Estimates from a network trained on simulations for possibly hypothetical materials

ML-r²SCAN+rVV10 run on Si-terminated W5Si3(110) (W5Si3 structure)/Cu3Au(111) interface (remark: this method failed a lab check) finished: work of separation = 2.74 J/m²
ML-r2SCAN run on Hf3La4O12 in I-43d, cubic (remark: without LO-TO splitting) finished: top optical phonon = 691 cm⁻¹
ML-r2SCAN run on crystalline TaC electrode on amorphous HfSiO4 (remark: a learned potential made the glass) finished: unrelaxed work of separation = 1.28 J/m²
ML-r2SCAN run on NaBa7Bi3Se3 in R3 (remark: without LO-TO splitting) finished: top optical phonon = 149 cm⁻¹